Surrogate-model predictions for real and hypothetical materials (not simulated directly):

According to ML-HSE06 hybrid DFT, Y6Po3Bi2Se8S (space group R-3, #148) has an electronic dielectric constant of 9.3.

According to ML-r²SCAN+rVV10 with HSE06 band edges, Ni(111)/Ta2O5(110) has a φBn of 1.87 eV.

According to ML-r²SCAN+U, AlRhTiO4 (space group P2_13, #198) has a ΔEf of -2.56 eV per atom.

At the ML-r2SCAN meta-GGA level, a-SnHfOx (Sn:Hf = 67:33) (remark: a learned potential made the glass) shows a static dielectric constant ε0 of 15.7.